A fitted model's guesses for known or invented materials (not calculations):

According to an ML model of the study of adsorption in HSE06 (starting from r2SCAN's structures), the (101̄0) surface plane of Mg5 Mn1 Pb3 (space group P6₃/mcm) has a DFT-HSE06 adsorption energy of atomic hydrogen of -0.20 eV. According to ML-HSE06 hybrid DFT, Al3 In3 N8 Sr3 (space group Ccc2) has a predicted energy band gap of 2.48 eV. At the ML-r2SCAN+U level, Ba1 C2 Ni1 O6 (space group P3m1) shows an E_form of -1.99 eV per atom. At the ML-r2SCAN meta-GGA level, a neutral vacancy on the cobalt sublattice in Ag1 Co8 Te8 (space group Fm3̄m) (cobalt chemical potential at its upper limit) shows a defect formation enthalpy ΔH_f of -0.29 eV. According to ML-r2SCAN meta-GGA, Al6 Cu2 Ga4 Pt8 Sr3 (space group P4/m) has a G of 32.4 GPa. At the ML model of a dielectric-dependent hybrid with spin–orbit coupling level, β-Al0.25In0.5Ga1.25O3/β-Ga2O3 on β-Al1.5In0.5O3(001) (remark: this method failed a lab check) shows a conduction band discontinuity ΔE_c (positive if higher in β-Ga₂O₃) of 0.19 eV. At the ML-r2SCAN meta-GGA level, the (100) surface of ScZr2Zn (space group P4mm) shows a WF of 3.44 eV. According to ML-GGA-PBEsol, the (21-30) surface of Hf2SnC (space group P63/mmc) has a surface energy of 2.02 J/m^2. According to ML-r2SCAN meta-GGA, the crystalline TcW/a-ZrO₂ interface, with 7 O/nm² at the interface (remark: a learned potential made the glass; this method failed a lab check) has a Φ_m,eff of 4.62 eV. According to ML-HSE06 hybrid DFT, CaThAs2O8 (space group C2/c) has an ε_∞ of 3.28. At the ML-r2SCAN+rVV10 with HSE06 band edges level, rock-salt KI (110) with a hexagonal NbN (101̄0) overlayer (remark: this method failed a lab check) shows an electron barrier height of 3.64 eV. At the ML-r2SCAN meta-GGA level, Cu2AgAu (space group P-62m) shows a free-carrier plasma frequency of 7.83 eV.